Y2InSn3 (space group Cmmm, No. 65) was studied in ML-r2SCAN+rVV10, where its K_0 equals 66 GPa.

Fe63Co28B9 metallic glass was studied in ML-r2SCAN (remark: a learned potential made the glass), where its formation energy per atom equals 0.06 eV atom⁻¹.

Within ML-HSE06, Au3TaSe4 (space group P-43m, No. 215) is found to have a predicted energy band gap of 1.39 eV.

Within ML-r2SCAN, amorphous SiO2/HfO2 with a dipole layer of Nb oxide (10.9×10¹⁴ cations/cm²) (remark: a learned potential made the glass; this method failed a lab check; the HfO2 is largely crystalline) is found to have a gate threshold voltage shift of -0.238 V.

Within ML-r2SCAN+rVV10, Ba5TeS4 (space group P63/mmc) is found to have a hole effective mass of 0.84 m0.

the orthorhombic CaSO4 (100)/orthorhombic antiperovskite Ca3AsN (110) interface was studied in ML-r2SCAN+rVV10 with HSE06 band edges, where its valence band lineup (CaSO4 measured from Ca3AsN) equals -5.95 eV.

the AlGaAs (87.5% Al)/ZnSeTe (25% Te) heterojunction, pseudomorphic on GaAs(110) was studied in ML-HSE06 + spin-orbit coupling (remark: this method failed a lab check), where its valence band lineup (Al0.875Ga0.125As measured from ZnSe0.75Te0.25) equals 0.09 eV.

a-Sb30Ti24Te39Se7 was studied in ML-r2SCAN with HSE06's shift (remark: a learned potential made the glass; this method failed a lab check), where its predicted Tauc bandgap E_g equals 1.02 eV.

amorphous 65.6TiO2–21.5SiO2–10.3GeO2–2.6B2O3 (mol%) was studied in ML-r2SCAN+rVV10 (remark: a learned potential made the glass), where its formation energy per atom equals -3.00 eV atom⁻¹.

Gallium dissolved at low concentration in Sb (space group R-3m, No. 166) was studied in ML-r2SCAN+rVV10, where its solution energy E_sol (elemental solute reference) equals 0.24 eV.

Within ML-r2SCAN+rVV10 with HSE06 band edges, a monoclinic Pt6Si5 (001)/tetragonal Bi2O2Se (101) stack (remark: this method failed a lab check) is found to have an electron Schottky barrier of -0.54 eV.

YZrW2Al (space group Imm2, No. 44) was studied in ML-r2SCAN, where its predicted energy band gap equals 0.00 eV.

BaAg2CuF6 (space group P21/c) was studied in ML-r2SCAN, where its K_0 equals 56 GPa.

the HfPt3/In2AsP (001) interface was studied in ML-r2SCAN with HSE06 band edges (remark: this method failed a lab check), where its electron Schottky barrier equals 0.04 eV.

an Au (001)/Hf-terminated orthorhombic perovskite-structured SrHfO3 (101) stack was studied in ML-r2SCAN+rVV10 (remark: this method failed a lab check), where its W_sep equals 1.16 J/m^2.

the InGaAs (12.5% In)/In0.4375Al0.5625As0.25P0.75 heterojunction, pseudomorphic on GaAs(001) was studied in ML-HSE06 + spin-orbit coupling (remark: this method failed a lab check), where its conduction band lineup (In0.4375Al0.5625As0.25P0.75 measured from In0.125Ga0.875As) equals 0.32 eV.

Within ML-r2SCAN+rVV10, a bilayer of PdSeO3 (remark: this method failed a lab check) is found to have a work of separation W_sep of 0.408 J/m^2.

Ce(Sc) in Sc2Si2O7 (space group Fd-3m, No. 227) was studied in ML-r2SCAN with HSE06 band edges (remark: further charges may be stable), where its ε(+/0) − E_v equals 3.18 eV.

Within ML-r2SCAN+U, C5H12MnN2O9 (space group P-1, No. 2) is found to have a predicted energy band gap of 2.61 eV.

monolayer h-BN on VSe2 was studied in ML-r2SCAN+rVV10, where its energy per unit area to separate the interface into unrelaxed slabs equals 0.28 J/m^2.

Within ML-r2SCAN, Ge6TaOF15 (space group Cc, No. 9) is found to have a hole effective mass of 9.0 m0.

Within ML-HSE06 + spin-orbit coupling, the SiGe (53.125% Ge)/Ge heterojunction, pseudomorphic on AlAs0.75P0.25(110) (remark: this method failed a lab check) is found to have a valence band lineup (Si0.46875Ge0.53125 measured from Ge) of -0.41 eV.

Within ML-r2SCAN, PtCuAl (space group C2/m, No. 12) is found to have a K_0 of 181 GPa.

GaAs0.0625Sb0.9375/Al0.4375Ga0.5625Sb on InP(001) was studied in ML-HSE06 + spin-orbit coupling (remark: this method failed a lab check), where its conduction band lineup (Al0.4375Ga0.5625Sb measured from GaAs0.0625Sb0.9375) equals 0.04 eV.